None of the values below was calculated or measured; each is a machine-learned estimate of what the named method would yield. Some random noise has been added.

The E_b (positive = bound) for neutral pair from neutral constituents that ML-predicted HSE06 assigns to F on O's site next to Sc on Zn's site in InGaZnO4 (P2/m, an ordered alloy) is about 0.85 eV.
The ML-predicted HSE06 data give the binding energy Eb for neutral defects (energy cost of separating the pair) for a vacancy of O next to interstitial Ag in rutile TiO2 (P42/mnm) as about 1.6 eV.
[ML-predicted HSE06] The cluster binding energy (isolated neutral vacancy and dopants minus the neutral cluster) for a monovacancy with one Mg and one P substituted in its first shell in diamond cubic Si is 4.4 eV.
The incremental interstitial binding energy that ML-predicted HSE06 assigns to diamond-cubic germanium (No. 227) containing interstitial H attached to a cluster of one Si substituted next to a vacancy (remark: all defects neutral) is 2.59 eV.
In ML-predicted r2SCAN, the relaxed work of adhesion associated with an interface holding 4.0 atoms/nm² of O between Ta (110) and Mn5Si3-structured Ti5Si3 (10-10) (remark: not checked against measurements) is 3.2 J m-2.
Our ML-predicted HSE06 estimate of the trapping energy (energy released when the neutral cluster binds one more neutral interstitial) for Ta at an interstitial site held at the dopant-decorated vacancy BV in diamond-cubic germanium (Fd-3m) is 4.5 eV.
Using ML-predicted r2SCAN+rVV10, we find that the relaxed separation work for wurtzite-structured ZnO (10-10) coated with Pd (111), with B at a dose of 4.0e14 cm^-2 at the boundary (remark: this method failed a lab check: a work of adhesion's change between two substrates) is about 2.75 J m-2.
ML-predicted HSE06 pair binding energy (neutral charge states, negative if unbound) for the Li adatom paired with one C atom in place of a host Se atom at nearest-neighbour distance in monolayer MoSe2: about 1.87 eV.
The impurity-modified work of separation obtained with ML-predicted r2SCAN for a film of Sr (111) on Al-terminated 211 MAX-structured Ti2AlC (0001) with H at 13.4 atoms per nm² at the interface (remark: not checked against measurements) is 0.5 J m-2.
ML-predicted HSE06 puts the pair stabilization energy (energy saved by combining two neutral defects into a neutral complex) for an added Ti atom on top of the layer directly beside an extra Au atom on the monolayer in monolayer MoTe2 at 1.3 eV.
Result for the titanium–nitrogen complex (Tiᵢ–N_Se) in SeZn, ML-predicted HSE06 level, pairing energy (neutral defects, isolated defects minus complex): 3.52 eV.
For reference, the ML-predicted HSE06 E_bind (neutral pair from neutral constituents, positive means attraction) for the Cr_{Ga}-Ag_{Ga} associate in zinc-blende GaAs is about 0.7 eV.
Turning to substitutional vanadium on the Mo site and an added W atom on top of the layer on neighbouring sites in monolayer MoS2, the ML-predicted HSE06 pairing energy (isolated neutral defects minus neutral pair, positive if bound) amounts to about 1.4 eV.
Density functional theory with ML-predicted HSE06 puts the binding energy (positive if they attract) (between neutral defects) for the nickel-scandium pair (Ni_i–Sc_Si) in sinoite (disilicon dinitride oxide) at 5.11 eV.
